Learned estimates of DFT results for materials that may not exist (not calculations).

Formula  Space group  Case  Functional  Remark  Result
a-Hf–La–Si–Ti–O (16.6 at.% Hf, 11.6 at.% La, 4.2 at.% Si, 2.8 at.% Ti and 64.7 at.% O)  -  -  ML-r2SCAN+rVV10  a learned potential made the glass  ΔE_form -3.6 eV atom⁻¹
OsNb₂Ta₂  I4/mmm  (110) surface  an ML model of the study of adsorption in HSE06 (starting from r2SCAN's structures)  -  HSE06-calculated hydrogen adsorption energy ΔE_H -1.2 eV
V₄SbAs₂S  P6̄m2  -  ML-DFT (r2SCAN)  -  unscreened plasma frequency 1.8 eV
amorphous Zr47La41Hf12 oxide  -  -  ML-r2SCAN with HSE06's shift  a learned potential made the glass; this method failed a lab check  estimated optical band gap (Tauc) 5.2 eV
WO₃(010) (monoclinic tungsten trioxide structure) covered by CuAu(101)  -  -  ML-r2SCAN+rVV10  this method failed a lab check  reversible work per unit area to separate the interface into two free surfaces 0.6 J m-2
GaNiNb  P6₃/mmc  -  ML-DFT (r2SCAN)  -  unscreened plasma frequency 4.5 eV
a-GeSiSbTeSe (atomic ratio Ge:Si:Sb:Te:Se = 11:24:35:8:22)  -  -  ML-r2SCAN+D3  a learned potential made the glass  energy of formation per atom 0.0 eV atom⁻¹
SnLa₂Sb₃Te₃S  Cmcm  -  ML-r2SCAN+rVV10, quasi-harmonic to first order  -  mean linear thermal expansion coefficient at room temperature from r2SCAN 15 ppm/K